Estimates, from a fitted model

For each compound: ML-estimated longitudinal velocity [km/s]; ML-estimated Debye characteristic temperature [K]; ML-estimated highest phonon frequency [cm⁻¹]
AuMn4Na3 3.72 238 282
Rh3Fe 5.8 432 235
Ti2AlC0.7N0.3 8.7 703 664
Hf5Sc3N8 6.9 511 559
TlBrO3 2.66 176 742
Ca0.1Sr0.9Br2 3.17 175 172
Ba0.42Ni4Sb5.09Sn6.91 4.26 269 209
B4Se 8.8 751 1166
Sr3Ca6Ag3N7 5.2 327 550
Al0.462Cr0.2024Ge2.477Ti4.8586 6.4 444 408
Cu0.76Ag0.24InTe2 3.44 185 182
PrAsSe3 3.57 216 239
SrH4SO6 4.67 344 2885
Zr2Sb2CoNi7Rh2 5.3 329 278
Ca3.54Tm0.46Bi3 3.33 186 201
PrB5S11I 3.88 235 988